Within ML-r2SCAN+rVV10, BaIn8MnS11Sc2 (P312, No. 149) is found to have a formation energy per atom of -1.09 eV atom⁻¹. As3C7Tc6V6 (R3m, No. 160) was studied in ML-r²SCAN, where its formation energy per atom equals -0.33 eV atom⁻¹.